| Formula | Symmetry | Functional | Remark | Result |
|---|---|---|---|---|
| K3TiBiB2O8 | R-3m, rhombohedral | ML-r2SCAN meta-GGA | - | static permittivity 21.0 |
| MgCu2(100) grown on Sr3BiN(110) | - | ML-r2SCAN+rVV10 | this method failed a lab check | work of separation 1.23 J/m² |